Output of a DFT surrogate for known or invented materials

With ML-r2SCAN, we obtain for Ca2 Co1 Y2 (P4/mmm) a resistivity times mean free path of 29.6 ×10⁻¹⁶ Ω m².
Calculations on B1 Fe1 Ni2 Sc1 (P4/mmm) with ML-r2SCAN yield a resistivity times mean free path of 45.6 ×10⁻¹⁶ Ω m².
With ML-r2SCAN, we obtain for Ge6 Pr2 Zn3 (Cmcm) a resistivity times mean free path of 40.9 ×10⁻¹⁶ Ω m².
With ML-r2SCAN, we obtain for Ti3Ir27Os4Ru2 (I4mm) a resistivity times mean free path of 9.3 ×10⁻¹⁶ Ω m².
Calculations on Hf4 In2 Mn1 Ni1 (Pm) with ML-r2SCAN yield a resistivity times mean free path of 26.1 ×10⁻¹⁶ Ω m².
Calculations on Sc6RuNi5 (Cmmm) with ML-r2SCAN yield a resistivity times mean free path of 10.5 ×10⁻¹⁶ Ω m².
With ML-r2SCAN, we obtain for Y2Ti3AuGa4 (P-4m2) a resistivity times mean free path of 31.5 ×10⁻¹⁶ Ω m².
With ML-r2SCAN, we obtain for Ag3 Al1 Ga1 (Cmcm) a resistivity times mean free path of 13.2 ×10⁻¹⁶ Ω m².
Calculations on Ag2 As4 Ba3 (C2/m) with ML-r2SCAN+rVV10 yield a resistivity times mean free path of 136 ×10⁻¹⁶ Ω m².
Calculations on Ag1 La5 Rh2 (I4/mcm) with ML-r2SCAN yield a resistivity times mean free path of 26.0 ×10⁻¹⁶ Ω m².
With ML-r2SCAN, we obtain for In2 Sn4 Ta1 (R-3m) a resistivity times mean free path of 14.7 ×10⁻¹⁶ Ω m².
Calculations on Ca5 P2 Te1 (I4/mcm) with ML-r2SCAN+rVV10 yield a resistivity times mean free path of 356 ×10⁻¹⁶ Ω m².
Calculations on Ga1 Hf4 Pd1 Zn2 (R-3m) with ML-r2SCAN yield a resistivity times mean free path of 19.7 ×10⁻¹⁶ Ω m².
With ML-r2SCAN, we obtain for Au4 Bi1 K2 (I4/mmm) a resistivity times mean free path of 25.8 ×10⁻¹⁶ Ω m².
Calculations on Co1 Sb2 Ti4 (I4/mcm) with ML-r2SCAN yield a resistivity times mean free path of 44.1 ×10⁻¹⁶ Ω m².
With ML-r2SCAN, we obtain for B7 Ca2 Pd12 (P-3) a resistivity times mean free path of 22.4 ×10⁻¹⁶ Ω m².
Calculations on Ag2 Lu1 (Imma) with ML-r2SCAN yield a resistivity times mean free path of 13.5 ×10⁻¹⁶ Ω m².
Calculations on Ga1 Ni1 Pt6 (P3m1) with ML-r2SCAN yield a resistivity times mean free path of 9.9 ×10⁻¹⁶ Ω m².
Calculations on In1 Ti6 Zn1 (P4/mmm) with ML-r2SCAN yield a resistivity times mean free path of 20.0 ×10⁻¹⁶ Ω m².
Calculations on Ba3 Mg15 O2 Zn5 (P-3m1) with ML-r2SCAN yield a resistivity times mean free path of 24.7 ×10⁻¹⁶ Ω m².
With ML-r2SCAN, we obtain for Co6 Ge6 Y1 (P6/mmm) a resistivity times mean free path of 30.5 ×10⁻¹⁶ Ω m².
Calculations on Ir1 Sn1 Zr6 (R-3) with ML-r2SCAN yield a resistivity times mean free path of 17.0 ×10⁻¹⁶ Ω m².
Calculations on Ag6 Ba3 Mg1 S3 Se9 V2 (P-3m1) with ML-r2SCAN+rVV10 yield a resistivity times mean free path of 155 ×10⁻¹⁶ Ω m².
Calculations on Al2 Co4 Rh1 Sc1 (P4/mmm) with ML-r2SCAN yield a resistivity times mean free path of 22.2 ×10⁻¹⁶ Ω m².